Machine-learning estimates for real and hypothetical materials:

| compound | space group | case | theory | lattice thermal conductivity [W/(m K)] |
|---|---|---|---|---|
| La2Co(MnO4)2(TeO3)2 | P42nm | at 300 K | ML-r2SCAN+U | 3.08 |
| beryllium niobium nitride Be2NbN3 | Cc | temp. 300 K | ML-r²SCAN | 23.2 |
| HfSi2O6 | C2/c | at 300 K | ML-r²SCAN | 9.4 |
| Bi3GaTe6 | P21/c | at 300 K | ML-r²SCAN | 0.53 |
| Er3Zn4Ge2Bi3O19 | P-1 | at 300 K | ML-r²SCAN | 2.02 |
| BaMo2O4(SbO4)2 | P21/c | at 300 K | ML-r²SCAN | 1.51 |
| nickel tungsten nitride NiWN2 | P6_3mc | temp. 300 K | ML-r²SCAN | 42 |
| actinium lanthanum zinc oxide AcLa3Zn2O8 | I4/mmm | temp. 300 K | ML-r²SCAN | 2.35 |
| copper niobium selenide Cu3NbSe4 | P-43m | temp. 300 K | ML-r²SCAN | 5.4 |
| Mg3Ga2SiP5 | P-1 | at 300 K | ML-r2SCAN+rVV10 | 3.8 |
| SrZn2P2 | P-3m1 | at 300 K | ML-r²SCAN | 7.6 |
| chromium indium phosphide CrIn31P32 | Cmm2 | temp. 300 K | ML-r2SCAN+rVV10 | 21.4 |
| strontium nickel chromium oxide SrNiCr2O8 | R-3m | temp. 300 K | ML-r2SCAN+U | 1.72 |
| Rb2MoO2Cl4 | P2_1/c | temp. 300 K | ML-r2SCAN+rVV10 | 0.47 |
| silver chromium tin sulfide AgCrSnS4 | Imma | temp. 300 K | ML-r²SCAN | 4.0 |
| CaPuF6 | Fm-3m | at 300 K | ML-r²SCAN | 2.62 |